Estimates, from a fitted model

Columns: ML-estimated thermal conductivity [W/(m K)]; ML-estimated CTE [ppm/°C]; ML-estimated compression modulus [gigapascals]; ML-estimated Debye temperature [K]; ML-estimated formation enthalpy [eV per atom]
S2Ga: 4.11, 10.0, 30, 266, -0.74
Cu3NbS3.3Se0.7: 2.88, 11.3, 45, 285, -0.69
KHoSe2: 2.80, 16.3, 40, 237, -2.0
Co4GdGa3O10: 3.42, 8.7, 170, 474, -2.0
AgAl5S8: 2.33, 9.1, 52, 341, -1.2
Rb6Sb3PdO6F11: 1.13, 26.4, 29, 221, -2.3
AgSe: 2.35, 18.4, 41, 152, -0.10
Cs1.96Rb0.04HgSe2: 0.457, 27.9, 15, 109, -1.0
LaEuO3: 3.48, 9.3, 130, 359, -3.6
HfZnP2: 5.8, 7.7, 100, 344, -0.9
NaBiSeO: 0.92, 21.1, 49, 213, -1.1
BaAg2SiTe4 [#23]: 0.53, 16.4, 31, 147, -0.63
Ca3.43Lu0.57P3: 1.95, 13.2, 56, 361, -1.4
GeS3: 3.42, 18.9, 14, 217, -0.35
CsZnF3: 2.01, 20.6, 43, 272, -2.9
K2PdN1.2C0.8: 1.88, 26.6, 27, 215, -0.26